These calculated values have been blurred a little, so none is exact

At the approximate HSE06 level, the La–C complex (La_{Hf}–C_{O}) in ferroelectric orthorhombic HfO₂ shows a (1−/2−) thermodynamic transition level above the valence band edge of 4.17 eV.